## ordered Rb0.5K0.5Te in #189, (20-21) face, from the bulk band edges
ML-r2SCAN+rVV10 results
valence band maximum below the vacuum level: 3.7 eV

## TlYHgS3 in #63, (130) face, from the bulk band edges
ML-r2SCAN+rVV10 results
valence band maximum below the vacuum level: 5.3 eV

## BiSbS3 in #11, (10-2) face, from the bulk band edges
ML-r2SCAN+rVV10 results
valence band maximum below the vacuum level: 5.7 eV

## FrScS2 in #166, (0001) face, from the bulk band edges
ML-HSE results
valence band maximum below the vacuum level: 2.0 eV

## SrSnBr4 in #12, (11-1) face, from the bulk band edges
ML-HSE results
valence band maximum below the vacuum level: 6.5 eV

## TlCr5S8 in #12, (010) face, from the bulk band edges
ML-HSE results
valence band maximum below the vacuum level: 6.1 eV

## Ca2CdGe3S6 in #166, (10-10) face, from the bulk band edges
ML-HSE results
valence band maximum below the vacuum level: 4.9 eV

## Si2NbO5 in #87, (211) face, from the bulk band edges
ML-HSE results
valence band maximum below the vacuum level: 5.9 eV

## Ag7NbS6 in #1, (001) face, from the bulk band edges
ML-HSE results
valence band maximum below the vacuum level: 6.1 eV

## MgSc4Al6O16 in Pnnm, (010) surface, from the bulk band edges
ML-HSE results
valence band maximum below the vacuum level: 7.8 eV

## NaCdF3 in #62, (100) face, from the bulk band edges
ML-HSE results
valence band maximum below the vacuum level: 9.2 eV

## ordered CdSe0.5S0.5 in #122, (001) face, from the bulk band edges
ML-r2SCAN+rVV10 results
valence band maximum below the vacuum level: 5.8 eV

## Sc2SSe2 in #166, (01-18) face, from the bulk band edges
ML-r2SCAN+rVV10 results
valence band maximum below the vacuum level: 5.7 eV

## Fe7In(PO4)8 in P1, (101) surface, from the bulk band edges
ML-HSE results
valence band maximum below the vacuum level: 9.2 eV

## BiSbTe3 in #11, (10-1) face, from the bulk band edges
ML-HSE results
valence band maximum below the vacuum level: 5.2 eV

## HfMnO4 in #13, (11-1) face, from the bulk band edges
ML-r²SCAN results
valence band maximum below the vacuum level: 7.3 eV